# ML estimates for real and hypothetical materials (not simulated directly)

ML-r2SCAN meta-GGA run on crystalline Ir₃Ru/a-Al₂O₃, with 4.5 O/nm² at the interface (remark: a learned potential made the glass; this method failed a lab check) finished: effective work function of the metal on the dielectric = 5.95 eV
ML-r²SCAN+rVV10 run on B-terminated scandium diboride (0001) (aluminium diboride structure)–silver(001) interface (remark: this method failed a lab check) finished: W_sep = 2.89 J m⁻²